Estimated by a model fitted to DFT

Formula & Symmetry & Case & Functional & Remark & Transition level below conduction band (+6/+3) [eV] \\
\hline
α-Al2O3 & R-3c & interstitial C next to interstitial vanadium (V, which isn't a vacancy) & ML-estimated HSE06 & shallow levels aren't counted & 6.67 \\